# Values estimated by a neural network for known or invented materials (not first-principles results)

a-HfO₂ with a crystalline CoPd metal gate | ML-r2SCAN meta-GGA (remark: a learned potential made the glass; this method failed a lab check) | effective work function 4.81 eV
a-HfO₂ with a Sr₃Ir metal gate, interfacial oxygen 2 nm⁻² | ML-r2SCAN meta-GGA (remark: a learned potential made the glass; this method failed a lab check) | effective work function 3.30 eV